{"formula": "ZrTi3Se8", "sg": "R-3m, no. 166", "xc": "ML-r2SCAN+rVV10", "minimum plasma frequency [eV]": 0.31}
{"formula": "BaCaPd3O8", "sg": "R3", "xc": "ML-r2SCAN+SOC", "energy separation of the spin-split valence bands [meV]": 21.40}
{"formula": "Co13Ge3", "sg": "Pm-3m, no. 221", "xc": "ML-r2SCAN meta-GGA", "density of states at the Fermi level [per eV per atom]": 0.73}
{"formula": "TeO(SeO3)", "sg": "Ima2, no. 46", "xc": "ML-r2SCAN shifted to the HSE06 gap", "predicted absorption threshold measured from the band-gap energy [eV]": 0.170}